Estimated by a model fitted to DFT

- Ge in Fd-3m, Au_i [+1], diamond-cubic: estimated HSE06 migration barrier 0.18 eV
- ZrO2 in P42/nmc, Si migration by the vacancy mechanism, tetragonal, on Zr's site, paired with a vacancy of Zr, charge -4: ML-estimated r2SCAN migration barrier 3.5 eV
- zinc-blende GaAs, Ga-site Li with an adjacent Ga vacancy in the -5 charge state: ML-estimated r2SCAN long-range migration barrier 1.76 eV
- SiC in F-43m, vacancy-mediated yttrium diffusion, 3C, on C's site, paired with a vacancy of C, charge +3: ML-estimated HSE06 kinetic barrier to long-range diffusion 5.91 eV
- BeO, B interstitial, q = +1, wurtzite: ML-predicted r2SCAN energy barrier for diffusion (excluding formation) 1.17 eV
- Al2O3 in R-3c, C on Al moving with a neighbouring V_Al in the -2 charge state, corundum: surrogate r2SCAN long-range migration barrier 2.47 eV
- GaSb, Pd atom at an interstitial site, q = 0, zinc-blende: estimated HSE06 migration barrier 0.36 eV
- ZnSe in F-43m, P interstitial in the +3 charge state, zinc-blende: surrogate HSE06 hopping barrier for long-range diffusion 1.54 eV